A fitted model's guesses for materials that may not exist.

We ran ML-r2SCAN meta-GGA on amorphous HfO2 with a crystalline TiPtN2 overlayer (remark: a learned potential made the glass; this method failed a lab check) and found that its WF_eff is 4.21 eV.
We ran ML-r2SCAN meta-GGA on amorphous HfO2 with a Ta3Lu overlayer, with 4.5 interfacial O atoms per nm² (remark: a learned potential made the glass; this method failed a lab check) and found that its WF_eff is 3.54 eV.
We ran ML-r2SCAN meta-GGA on amorphous SiO2 with a Pb3Ca overlayer (remark: a learned potential made the glass; this method failed a lab check) and found that its WF_eff is 3.39 eV.
We ran ML-r2SCAN meta-GGA on crystalline RuNbC2 on amorphous HfO2 with 7 O/nm² between them (remark: a learned potential made the glass; this method failed a lab check) and found that its WF_eff is 4.51 eV.
We ran ML-r2SCAN meta-GGA on amorphous Al2O3 with a Be3Sb overlayer, with 7 interfacial O atoms per nm² (remark: a learned potential made the glass; this method failed a lab check) and found that its WF_eff is 3.98 eV.
When amorphous Al2O3 with a crystalline NiTa overlayer is calculated with ML-r2SCAN meta-GGA (remark: a learned potential made the glass; this method failed a lab check), the WF_eff is 4.10 eV.
When AgPt on amorphous ZrO2 with 7 O/nm² between them is calculated with ML-r2SCAN meta-GGA (remark: a learned potential made the glass; this method failed a lab check), the WF_eff is 6.04 eV.
We ran ML-r2SCAN meta-GGA on amorphous ZrO2 with a Rh3Sn overlayer (remark: a learned potential made the glass; this method failed a lab check) and found that its WF_eff is 4.55 eV.
We ran ML-r2SCAN meta-GGA on amorphous SiO2 with a MgZn overlayer (remark: a learned potential made the glass; this method failed a lab check) and found that its WF_eff is 3.47 eV.
When amorphous HfO2 with a Hf3Ru overlayer, with 7 interfacial O atoms per nm² is calculated with ML-r2SCAN meta-GGA (remark: a learned potential made the glass; this method failed a lab check), the WF_eff is 3.52 eV.
When amorphous ZrO2 with a CuSc overlayer is calculated with ML-r2SCAN meta-GGA (remark: a learned potential made the glass; this method failed a lab check), the WF_eff is 3.60 eV.
We ran ML-r2SCAN meta-GGA on crystalline Mo3HfN4 on amorphous SiO2 (remark: a learned potential made the glass; this method failed a lab check) and found that its WF_eff is 3.53 eV.
When amorphous HfSiO4 with an Al3Hf overlayer, with 2 interfacial O atoms per nm² is calculated with ML-r2SCAN meta-GGA (remark: a learned potential made the glass; this method failed a lab check), the WF_eff is 3.95 eV.
When crystalline Mo3VN4 on amorphous Al2O3 with 4.5 O/nm² between them is calculated with ML-r2SCAN meta-GGA (remark: a learned potential made the glass; this method failed a lab check), the WF_eff is 5.35 eV.
When amorphous SiO2 with a Bi3In overlayer is calculated with ML-r2SCAN meta-GGA (remark: a learned potential made the glass; this method failed a lab check), the WF_eff is 4.03 eV.
When amorphous HfO2 with a crystalline ScTaN2 overlayer, with 7 interfacial O atoms per nm² is calculated with ML-r2SCAN meta-GGA (remark: a learned potential made the glass; this method failed a lab check), the WF_eff is 4.41 eV.